Machine-learning estimates, not calculations

When Sb on Si's site next to Se on Si's site in diamond cubic Si [Fd-3m] is calculated with estimated HSE06 hybrid DFT (remark: shallow levels aren't counted), the transition level above valence band (+1/0) is 1.02 eV.

When the complex formed by a potassium interstitial defect and a substitutional yttrium impurity at the silicon site in α-quartz silicon(IV) oxide is calculated with ML-estimated HSE06 hybrid DFT, the binding energy (positive if they attract) (Y_Si(-1) + K_i(+1) → Y_Si–K_i(0)) is 1.43 eV.

When the complex formed by a substitutional carbon impurity at the oxygen site and a substitutional beryllium impurity at the hafnium site in HfZrO4 (hafnium zirconate) [Pc, #7] (ordered arrangement of the alloy atoms) is calculated with surrogate HSE06 hybrid DFT (remark: shallow levels aren't counted), the transition level above valence band (+2/0) is 3.63 eV.

When the complex formed by a substitutional beryllium impurity at the zinc site and a substitutional aluminum impurity at the zinc site in wurtzite zinc monoxide [P63mc, #186] is calculated with surrogate HSE06 hybrid DFT, the binding energy (positive if they attract) (between neutral defects) is -0.02 eV.

We ran estimated r2SCAN meta-GGA on V_Si-mediated Mn_Si diffusion in CoSi2 (cobalt disilicide) [Fm-3m, #225] (fluorite-type) and found that its migration barrier is 1.98 eV.

We ran estimated HSE06 hybrid DFT on the complex formed by a hydrogen interstitial defect and a substitutional tin impurity at the aluminum site in alpha-aluminum(III) oxide [R-3c, #167] and found that its binding energy (positive if they attract) (Sn_Al(+1) + H_i(+1) → Sn_Al–H_i(+2)) is -0.33 eV.

When the complex formed by a lithium interstitial defect and a substitutional silicon impurity at the oxygen site in monoclinic zirconium(IV) oxide is calculated with ML-HSE06 hybrid DFT (remark: shallow levels aren't counted), the transition level above valence band (+3/+1) is 2.72 eV.

When Cu on Zr's site next to interstitial Fe in ZrSiO4 [I41/amd] is calculated with ML-estimated HSE06 hybrid DFT, the binding energy (positive if they attract) (Cu_Zr(-3) + Fe_i(0) → Cu_Zr–Fe_i(-3)) is 0.78 eV.

We ran ML-HSE06 hybrid DFT on a vacancy of Hf next to interstitial vanadium (V, which isn't a vacancy) in monoclinic HfO2 [P21/c] and found that its binding energy (positive if they attract) (v_Hf(-1) + vanadium_i(+3) → v_Hf–vanadium_i(+2)) is 3.62 eV.

We ran surrogate HSE06 hybrid DFT on Cd on Ga's site next to La on Ga's site in wurtzite GaN [P63mc] (remark: shallow levels aren't counted) and found that its transition level above valence band (+1/0) is 0.1 eV.

We ran ML-estimated HSE06 hybrid DFT on Ca on In's site next to Sc on In's site in bixbyite In2O3 [Ia-3] (remark: shallow levels aren't counted) and found that its transition level above valence band (+1/0) is 0.48 eV.

We ran estimated HSE06 hybrid DFT on the complex formed by a substitutional vanadium impurity at the silicon site and a substitutional selenium impurity at the silicon site in 4H-carborundum [P63mc, #186] and found that its binding energy (positive if they attract) (Se_Si(+2) + vanadium_Si(0) → Se_Si–vanadium_Si(+2)) is 0.19 eV.

When Ga on Mo's site next to Se on S's site in 2H-MoS2 [P63/mmc] is calculated with ML-predicted HSE06 hybrid DFT (remark: shallow levels aren't counted), the transition level above valence band (0/-1) is 0.19 eV.

When Ba on Si's site next to P on Si's site in beta-Si3N4 [P63/m] is calculated with ML-predicted HSE06 hybrid DFT, the binding energy (positive if they attract) (Ba_Si(0) + P_Si(+1) → Ba_Si–P_Si(+1)) is 1.01 eV.

When In on B's site next to Si on B's site in cubic BAs [F-43m] is calculated with ML-estimated HSE06 hybrid DFT, the binding energy (positive if they attract) (between neutral defects) is -0.1 eV.

We ran ML-estimated HSE06 hybrid DFT on the complex formed by a substitutional indium impurity at the aluminum site and a substitutional beryllium impurity at the aluminum site in 2H-aluminium nitride (remark: shallow levels aren't counted) and found that its transition level above valence band (0/-1) is 1.03 eV.

We ran ML-predicted HSE06 hybrid DFT on the complex formed by a substitutional magnesium impurity at the yttrium site and a substitutional cadmium impurity at the yttrium site in cubic yttrium sesquioxide and found that its binding energy (positive if they attract) (between neutral defects) is 0.86 eV.

We ran surrogate HSE06 hybrid DFT on the complex formed by a missing germanium atom and a substitutional iodine impurity at the oxygen site in rutile germanium(IV) oxide and found that its binding energy (positive if they attract) (I_O(+3) + v_Ge(0) → I_O–v_Ge(+3)) is 5.93 eV.

We ran surrogate HSE06 hybrid DFT on the complex formed by a substitutional carbon impurity at the indium site and a substitutional barium impurity at the indium site in zinc-blende indium monophosphide and found that its binding energy (positive if they attract) (Ba_In(+1) + C_In(+1) → Ba_In–C_In(+2)) is 0.92 eV.

When V_Ga-mediated Sr_Ga diffusion in GaAs (gallium monoarsenide) [F-43m, #216] (zinc-blende, net charge -4) is calculated with ML-predicted r2SCAN meta-GGA, the migration barrier is 2.43 eV.

When Cl on Ge's site next to P on Ge's site in diamond-cubic Ge [Fd-3m] is calculated with ML-predicted HSE06 hybrid DFT, the binding energy (positive if they attract) (Cl_Ge(+1) + P_Ge(+1) → Cl_Ge–P_Ge(+2)) is 0.77 eV.

We ran ML-estimated HSE06 hybrid DFT on the complex formed by a cobalt interstitial defect and a chlorine interstitial defect in anatase titanium(IV) oxide [I41/amd, #141] and found that its binding energy (positive if they attract) (Cl_i(0) + Co_i(+2) → Cl_i–Co_i(+2)) is 0.17 eV.

We ran ML-HSE06 hybrid DFT on the complex formed by a substitutional cadmium impurity at the tin site and a substitutional cadmium impurity at the tin site in rutile tin(IV) oxide and found that its binding energy (positive if they attract) (Cd_Sn(-1) + Cd_Sn(0) → Cd_Sn–Cd_Sn(-1)) is 1.1 eV.

We ran ML-estimated HSE06 hybrid DFT on the complex formed by a substitutional rhenium impurity at the gallium site and a substitutional aluminum impurity at the gallium site in CuAu-I ordered InGaAs2 (ordered arrangement of the alloy atoms) (remark: shallow levels aren't counted) and found that its transition level below conduction band (+1/0) is 0.2 eV.